Estimated by a model fitted to DFT

crystal	space group	case	theory	result
diamond	-	complex of Ga substituting for C and a H atom at an interstitial site	ML-predicted HSE06	E_B (neutral) 3.13 eV
bixbyite In2O3	Ia-3	Mg_In-O_i pair	ML-estimated HSE06	energy lowering upon pairing, Mg_In(-1) + O_i(0) → Mg_In–O_i(-1) 0.45 eV
wurtzite GaN	-	nearest-neighbor pair of an extra, interstitial potassium atom and phosphorus replacing a nitrogen atom	ML-HSE06	defect-pair binding energy for P_N(0) + K_i(+1) → P_N–K_i(+1) 0.18 eV
α-quartz SiO2	-	Re_Si-F_i pair	ML-estimated HSE06	binding energy at E_F = the conduction band's bottom -0.24 eV
α-Al2O3	R-3c	Mo on Al's site next to Si on Al's site	surrogate HSE06	binding energy of the -4 complex 0.54 eV
hafnium oxide	Pca21	I-for-O substitution adjacent to the vanadium interstitial	surrogate DFT-HSE06	binding energy (positive if they attract) (between neutral defects) 1.19 eV
3C-SiC	-	Ca on C's site next to Sb on Si's site	ML-predicted HSE06	pair binding energy (Ca_C(-2) + Sb_Si(+1) → Ca_C–Sb_Si(-1)) 1.36 eV
2H-WSe2	P63/mmc	single Ba atom replacing W and a single H interstitial on neighbouring sites	surrogate HSE06	pair binding energy at total charge 0 1 eV
rutile GeO2	-	interstitial Ni beside an extra, interstitial K atom	ML-predicted HSE06	binding energy (Fermi level at the valence band's top) -0.53 eV
germanium	-	P at a Ge site beside a Li_Ge substitution	ML-HSE06	fixed-charge binding energy (q = 0) 1.02 eV
diamond cubic Si	Fd-3m	substitutional platinum paired with a vanadium interstitial	ML-DFT-HSE06	binding energy (energy cost of separating the pair) for EF at the CBM 1.54 eV
SiGe, ordered as zinc blende (the real alloy is random)	-	In at a site normally held by Si next to As substituting for Si	surrogate HSE06	binding energy (positive if they attract) (As_Si(+1) + In_Si(-1) → As_Si–In_Si(0)) 0.29 eV
zinc-blende GaAs	F-43m	Nb_Ga-Te_As pair	ML-estimated HSE06	binding energy (positive if they attract) (Nb_Ga(+1) + Te_As(+1) → Nb_Ga–Te_As(+2)) -0.21 eV
monoclinic ZrO2	-	Mg on Zr's site next to interstitial C	estimated HSE06	E_B (neutral) 5.09 eV
wurtzite ZnO	-	complex of substitutional Na on the Zn sublattice and a F_i interstitial	ML-estimated HSE06	binding energy of the pair in charge state -2 0.05 eV
zinc-blende AlAs	-	Al monovacancy immediately neighbouring substitutional Ca on the Al site	estimated HSE06	energy released by the reaction Ca_Al(+1) + v_Al(0) → Ca_Al–v_Al(+1) 1.23 eV